ML estimates for possibly hypothetical materials

ML-DFT (r2SCAN) gives La8Al3Fe12Ge (P63/mmc) a phonon free energy at 298 K of -32 meV per atom.
ML-DFT (r2SCAN) predicts that WO3(N2O4) (P-421m) has a phonon free energy at 298 K of 69 meV per atom.
ML-r²SCAN+rVV10 gives Sn2Ge3Te6S4 (P21/c) a phonon free energy at 298 K of -45 meV per atom.
ML-r²SCAN+rVV10 predicts that CsSrBr3 (Pnma) has a phonon free energy at 298 K of -87 meV per atom.
ML-DFT (r2SCAN) gives RbGeIO6 (P6322) a phonon free energy at 298 K of 44 meV per atom.
ML-r²SCAN+U gives AgFe(CrO4)2 (C2/m) a phonon free energy at 298 K of 37 meV per atom.
ML-DFT (r2SCAN) gives Sn4Mo12C3N (Pm-3m) a phonon free energy at 298 K of 4 meV per atom.
ML-DFT (r2SCAN) predicts that Cs3CrO4 (C2) has a phonon free energy at 298 K of -14 meV per atom.